Predictions of a model fitted to DFT for known or invented materials (not first-principles results).

Q: What does ML-r2SCAN+rVV10 give for amorphous As<sub>25</sub>Sb<sub>34</sub>Se<sub>41</sub> (remark: a learned potential made the glass)?
A: The mass density (ρ) is 5.21 g cm⁻³.

Task: estimate the ML-r2SCAN+rVV10 result for amorphous Sb45Se39Te16 (remark: a learned potential made the glass).
Answer: mass density (ρ) 5.49 g cm⁻³

Q: What does ML-r2SCAN+rVV10 give for amorphous Mo57Y23Zr20 oxynitride with 13% N (remark: a learned potential made the glass)?
A: The mass density (ρ) is 5.45 g cm⁻³.

Q: What does ML-r2SCAN+rVV10 give for amorphous In45Zn28Ga27 oxide (remark: a learned potential made the glass)?
A: The mass density (ρ) is 6.15 g cm⁻³.

Task: estimate the ML-r2SCAN+rVV10 result for amorphous 68.1Al<sub>2</sub>O<sub>3</sub>–20.2MgO–11.8HfO<sub>2</sub> (mol%) (remark: a learned potential made the glass).
Answer: mass density (ρ) 3.74 g cm⁻³

Task: estimate the ML-r2SCAN+rVV10 result for amorphous 56.7TiO<sub>2</sub>–36.4HfO<sub>2</sub>–7Ta<sub>2</sub>O<sub>5</sub> (mol%) (remark: a learned potential made the glass).
Answer: mass density (ρ) 6.49 g cm⁻³

Task: estimate the ML-r2SCAN result for amorphous Fe36Co32Si16P16 (remark: a learned potential made the glass).
Answer: mass density (ρ) 7.08 g cm⁻³

Q: What does ML-r2SCAN+rVV10 give for amorphous 68.8Ta<sub>2</sub>O<sub>5</sub>–21.4TeO<sub>2</sub>–9.8Sc<sub>2</sub>O<sub>3</sub> (mol%) (remark: a learned potential made the glass)?
A: The mass density (ρ) is 7.04 g cm⁻³.